Task: estimate the ML-r2SCAN meta-GGA result for a-SiO2/a-HfO2 (oxide layer: 75% Sr + 25% W) (remark: a learned potential made the glass; this method failed a lab check; the HfO2 is largely crystalline).
Answer: V_th shift -0.915 V

Task: estimate the ML-r2SCAN meta-GGA result for a NbB2/α-Ga2O3(0001) Schottky junction.
Answer: interfacial energy 0.44 J/m²